Estimated by a model fitted to DFT

film of monoclinic TiO(20-1) on tetragonal Ni3P(110) by ML-r2SCAN+rVV10 → work of interfacial separation 3 J m⁻²
film of cubic YbHg(110) on α-GaF3(01-12) by ML-r2SCAN+rVV10 (remark: this method failed a lab check: work of separation) → work of interfacial separation 1.8 J m⁻²
rutile-structured SiO2(100) covered by Ba(110) by ML-r2SCAN+rVV10 (remark: this method failed a lab check: a work of adhesion's change between two substrates) → work of separation (WoS) 1 J m⁻²
film of rhombohedral AlF3(10-14) on cubic PbTe(100) by ML-r2SCAN+rVV10 → work of interfacial separation 0.3 J m⁻²
film of tetragonal K2PtCl4(111) on cubic Ar(111) by ML-r2SCAN+rVV10 → work of interfacial separation 0.1 J m⁻²
Nb2C(01−11) covered by W(110) by ML-r2SCAN+rVV10 (remark: this method has passed no lab check, and failed one on pairs that react) → work of separation (WoS) 4.8 J m⁻²
I4/m Ba2CaWO6(110) on F-43m VFeSb(100) by ML-r2SCAN+rVV10 → work of interfacial separation 2 J m⁻²
film of zircon TbVO4(100) on trigonal Hf2N2S(0001) by ML-r2SCAN+rVV10 → work of interfacial separation 1.2 J m⁻²
film of hexagonal AuSn(10-11) on cubic Nb3Sn(111) by ML-r2SCAN+rVV10 → work of interfacial separation 2.9 J m⁻²
film of α-Tl(10-10) on columbite-type CaNb2O6(100) by ML-r2SCAN+rVV10 (remark: this method failed a lab check: work of separation) → work of interfacial separation 0.7 J m⁻²
Al(001) on Ta2Si(112) (CuAl2 structure) by ML-r2SCAN+rVV10 (remark: this method has passed no lab check, and failed one on pairs that react) → work of separation (WoS) 3.2 J m⁻²
film of hexagonal Tc(10-11) on hexagonal Co(10-10) by ML-r2SCAN+rVV10 → work of interfacial separation 5 J m⁻²